rhombohedral Mg3Ni3BPd5 (space group R-3m) by ML-r2SCAN => bulk modulus divided by modulus of rigidity 2.98
monoclinic CaYGaGeO6 (space group Pm) by ML-r2SCAN => bulk modulus divided by modulus of rigidity 1.91
Ti2ZrN (space group Pnna) by ML-r2SCAN => bulk modulus divided by modulus of rigidity 1.69
tetragonal ordered TiFeIrGa0.5Al0.5 (space group P-4m2) by ML-r2SCAN => bulk modulus divided by modulus of rigidity 1.69
trigonal Be3V5Co9Si5 (space group P3) by ML-r2SCAN => bulk modulus divided by modulus of rigidity 1.70
hexagonal La3Y5Lu2In5Ir5 (space group P-6) by ML-r2SCAN => bulk modulus divided by modulus of rigidity 2.56
Sr2LaIn2B7 (space group I4/mmm) by ML-r2SCAN => bulk modulus divided by modulus of rigidity 1.40
hexagonal DyGa3C3 (space group P63/mmc) by ML-r2SCAN => bulk modulus divided by modulus of rigidity 1.26